Crystal & Method & Remark & Density ρ [g cm⁻³] \\
\hline
glassy AlZnSiO$_{x}$ (Al:Zn:Si = 53:40:7) & ML-r²SCAN+rVV10 & a learned potential made the glass & 3.86 \\
glassy MgScO$_{x}$ (Mg:Sc = 73:27) & ML-r²SCAN+rVV10 & a learned potential made the glass & 3.23 \\
amorphous Ti56Ge41Ta3 oxide & ML-r²SCAN+rVV10 & a learned potential made the glass & 4.05 \\
glassy Si-Ca-O-N (cation ratio Si:Ca = 72:28, N/(N+O) = 0.06) & ML-r²SCAN+rVV10 & a learned potential made the glass & 2.61 \\
glassy Ga–Ge–Te (4 at.% Ga, 13 at.% Ge and 83 at.% Te) & ML-r²SCAN+rVV10 & a learned potential made the glass & 5.50 \\
glassy TeZrWO$_{x}$ (Te:Zr:W = 58:22:20) & ML-r²SCAN+rVV10 & a learned potential made the glass & 5.60 \\
glassy AlGePO$_{x}$ (Al:Ge:P = 50:33:17) & ML-r²SCAN+rVV10 & a learned potential made the glass & 3.31 \\
glassy Si-Zr-O-N (cation ratio Si:Zr = 75:25, N/(N+O) = 0.15) & ML-r²SCAN+rVV10 & a learned potential made the glass & 3.09 \\